LiCuNpS$_{3}$ (space group No. 63), neutral vacant Cu site (VCu), Cu-rich
functional: ML-r2SCAN meta-GGA
defect formation energy: 1.21 eV

a-La$_{2}$O$_{3}$-SiO$_{2}$-Al$_{2}$O$_{3}$-Ta$_{2}$O$_{5}$ (molar ratio 26.3:49.6:19.5:4.5)
functional: ML-r2SCAN meta-GGA
remark: a learned potential made the glass
formation energy: -3.30 eV/atom

CuZn(110)/La$_{2}$SiO$_{5}$($\bar{1}$01) interface
functional: ML-r²SCAN+rVV10
remark: this method failed a lab check
work of separation: 0.86 J/m²

Cs2Zn2BeTe4 (space group C2)
functional: ML-r2SCAN meta-GGA
mean electron mass: 0.43 electron masses

a-SiO$_{2}$/a-HfO$_{2}$ heterostructure with a ternary oxide interlayer of 75 cation% Ga and 25 cation% Gd
functional: ML-r2SCAN meta-GGA
remark: a learned potential made the glass; this method failed a lab check; the HfO2 is largely crystalline
threshold shift: -0.056 V

Pm-3m MgAg(100) on F-43m GaN(100)
functional: ML-r²SCAN+rVV10
remark: this method failed a lab check
work of separation: 3.31 J/m²

hexagonal Li$_{3}$Sb(10$\bar{1}$0) covered by cubic GeTe(111), coincidence cell 2
functional: ML-r²SCAN+rVV10
remark: this method failed a lab check
work of separation: 0.70 J/m²

LuTaO$_{4}$ (space group No. 14)
functional: ML-r2SCAN meta-GGA
remark: without LO-TO splitting
top optical phonon: 867 cm⁻¹